# Machine-learning estimates for known or invented materials

monolayer BiOBr on NbC(100) was studied in ML-r2SCAN+rVV10, where its unrelaxed interfacial cleavage energy equals 0.45 J/m².

monolayer Bi2Te3 on Ni(110) was studied in ML-r2SCAN+rVV10, where its unrelaxed interfacial cleavage energy equals 2.71 J/m².

Within ML-r2SCAN+rVV10, monolayer ZrS3 on NiSi2(111) is found to have an unrelaxed interfacial cleavage energy of 0.37 J/m².

Within ML-r2SCAN+rVV10, the CoSi$_2$(110)/1L-InSe junction is found to have an unrelaxed interfacial cleavage energy of 0.61 J/m².

Within ML-r2SCAN+rVV10, the As(01$\bar{1}$2)/1L-GaTe junction is found to have an unrelaxed interfacial cleavage energy of 0.28 J/m².

Within ML-r2SCAN+rVV10, the Tl(10$\bar{1}$0)/1L-phosphorene junction is found to have an unrelaxed interfacial cleavage energy of 0.48 J/m².

the NbS$_2$/1L-MoSSe (Se side down) junction was studied in ML-r2SCAN+rVV10, where its unrelaxed interfacial cleavage energy equals 0.36 J/m².

Within ML-r2SCAN+rVV10, the Pd(111)/1L-α-In$_2$Se$_3$ (octahedral In down) junction is found to have an unrelaxed interfacial cleavage energy of 1.64 J/m².